Nb₂CuSr in P4/mmm, #123 / ML-DFT (r2SCAN) / wavelength (dip in reflectance) 488 nm
Pt2CoPr in P4/mmm / ML-DFT (r2SCAN) / wavelength (dip in reflectance) 612 nm
La₂SmMn₂Ag₂O₈ in Amm2, #38 / ML-DFT (r2SCAN) / wavelength (dip in reflectance) 569 nm
AgSn in I4₁/amd, #141 / ML-DFT (r2SCAN) / wavelength (dip in reflectance) 597 nm
La6NSe5 in C2/m / ML-r2SCAN+rVV10 / wavelength (dip in reflectance) 543 nm
NdZnPt₂Au₆ in I4̄m2, #119 / ML-DFT (r2SCAN) / wavelength (dip in reflectance) 549 nm
TaTiGaC in P6₃mc, #186 / ML-DFT (r2SCAN) / wavelength (dip in reflectance) 547 nm
Mn4BiAs2 in R-3m / ML-DFT (r2SCAN) / wavelength (dip in reflectance) 470 nm
SrCa2Au3 in P4/mmm / ML-DFT (r2SCAN) / wavelength (dip in reflectance) 501 nm
YNi₃Mg₆ in Pmmn, #59 / ML-DFT (r2SCAN) / wavelength (dip in reflectance) 546 nm
Ca₄Ga₃Sn in Pmm2, #25 / ML-DFT (r2SCAN) / wavelength (dip in reflectance) 461 nm
BaScRh₄ in F4̄3m, #216 / ML-DFT (r2SCAN) / wavelength (dip in reflectance) 479 nm
Al₄Zn₃Sn in P4/mmm, #123 / ML-DFT (r2SCAN) / wavelength (dip in reflectance) 628 nm
Ca₂La₂Ga₄Ni₂Bi₃ in F222, #22 / ML-DFT (r2SCAN) / wavelength (dip in reflectance) 486 nm
Ca₂Ni₃NAs₄ in P4̄m2, #115 / ML-DFT (r2SCAN) / wavelength (dip in reflectance) 455 nm
Ca9La3Te8P4 in P-6m2 / ML-r2SCAN+rVV10 / wavelength (dip in reflectance) 567 nm
Y₂CTe in R3m, #160 / ML-DFT (r2SCAN) / wavelength (dip in reflectance) 426 nm
Ru₂ZnP in Fm3̄m, #225 / ML-DFT (r2SCAN) / wavelength (dip in reflectance) 720 nm
MoPt5Cu2 in I4/mmm / ML-DFT (r2SCAN) / wavelength (dip in reflectance) 598 nm
ScGa₆Ni₃Rh₄ in R3̄, #148 / ML-DFT (r2SCAN) / wavelength (dip in reflectance) 501 nm
Sr₄Sc₄Bi₃SbTe₄ in R3m, #160 / ML-r2SCAN+rVV10 / wavelength (dip in reflectance) 538 nm
LiTi₂Zn in P4/mmm, #123 / ML-DFT (r2SCAN) / wavelength (dip in reflectance) 501 nm
La3YPt9C3 in I4/mmm / ML-DFT (r2SCAN) / wavelength (dip in reflectance) 501 nm
Mn₂TaGa in Fm3̄m, #225 / ML-DFT (r2SCAN) / wavelength (dip in reflectance) 511 nm
YRu in Pmma / ML-DFT (r2SCAN) / wavelength (dip in reflectance) 454 nm
BaCuZn₂ in F4̄3m, #216 / ML-DFT (r2SCAN) / wavelength (dip in reflectance) 426 nm
SrYAu₄Sn₂ in R3̄m, #166 / ML-DFT (r2SCAN) / wavelength (dip in reflectance) 436 nm
Ti2PdPtRu2In2 in P-4m2 / ML-DFT (r2SCAN) / wavelength (dip in reflectance) 566 nm
W₂AlB₂ in I4̄m2, #119 / ML-DFT (r2SCAN) / wavelength (dip in reflectance) 617 nm
Zr₅C₃Sb in P6₃/mcm, #193 / ML-DFT (r2SCAN) / wavelength (dip in reflectance) 455 nm
Y₃Sc₂Pd₃In in Amm2, #38 / ML-DFT (r2SCAN) / wavelength (dip in reflectance) 434 nm
CePtCd in P-62m / ML-DFT (r2SCAN) / wavelength (dip in reflectance) 431 nm